Read every value below as a machine-learned estimate of what the stated method would give, not as a calculation or measurement. Some random noise has been added.

The segregation energy (dopant energy at the best interface site minus that inside the semiconductor) for Au at an interstitial site at the interface of Nb on Ge(001) (remark: an idealized interface), according to ML-estimated r2SCAN, is about -2.39 eV.
For Te occupying one Ge site at an interface site in the Pt/Ge(111) stack (remark: an idealized interface), ML-estimated r2SCAN gives the segregation energy per atom (most stable interface position minus a position inside the semiconductor) as -1.9 eV.
We consider C occupying one Ge site at the interface of Ge(001) with an overlayer of GdSi (remark: an idealized interface), for which the ML-estimated r2SCAN segregation energy (final minus initial energy as the dopant leaves the semiconductor interior for the best interface site) is -2.4 eV.
For the WB/Si(110) heterointerface hosting an extra O atom between lattice sites (remark: an idealized interface), the dopant segregation energy (positive if the dopant prefers the semiconductor interior to every interface site) at the ML-estimated r2SCAN level of theory is about -0.3 eV.
Result for Al occupying one Ge site at the Ge(110) face beneath a layer of PdH (remark: an idealized interface), ML-estimated r2SCAN level, bulk-to-interface segregation energy: -1.4 eV.
The segregation energy (dopant energy at the best interface site minus that inside the semiconductor) that ML-estimated r2SCAN assigns to one Mg atom in place of a host Si atom placed at the WC-on-Si(111) interface (remark: an idealized interface) is about -3.8 eV.
The entry for N on the Si sublattice in the interfacial region of CaGe/SiGe(001) (remark: an idealized interface) records the ML-estimated r2SCAN best-site segregation energy as -0.4 eV.
The ML-estimated r2SCAN data give the segregation energy for B on a host lattice site in the interfacial region of LaSi2/SiGe(110) (remark: an idealized interface) as about -0.12 eV.
ML-estimated r2SCAN puts the segregation energy (final minus initial energy as the dopant leaves the semiconductor interior for the best interface site) for an interface between Sb (arsenic type) and Si(001) containing an interstitial N atom (remark: an idealized interface) at -0.71 eV.
